Ge₆Bi₅ in No. 123 was studied in ML-r²SCAN (remark: probably metallic, and in good metals electrons carry most of the heat), where its amorphous limit of the lattice thermal conductivity equals 0.39 W/mK. Li₂Zn₂W₂O₉ in No. 158 was studied in ML-HSE06, where its predicted smallest direct band-gap energy Eg,dir equals 4.5 eV.